| crystal | space group | theory | result |
|---|---|---|---|
| Al1 Au6 Si1 Sr2 | R3̄m, no. 166 | ML-r2SCAN | visible light transmittance of a 10 nm film 36 % |
| Bi3 Co9 Li1 Nb1 O26 | R3m, no. 160 | ML-r²SCAN+U | slope of ln(magnetic moment) vs. ln(volume) 1.0 |
| Ca2 Cu4 Ga1 Ge3 | P4̄m2, no. 115 | ML-r2SCAN | S-wave velocity VS 2.6 km/s |
| K2RbMnCuF8 | P-42m | ML-r2SCAN | electron DOS effective mass 4 m0 |